Surrogate-model predictions for materials that may not exist (not simulated directly):

Mg6CuSn2 (Immm, #71) was studied in ML-r²SCAN, where its formation energy from the elements equals -0.10 eV/atom.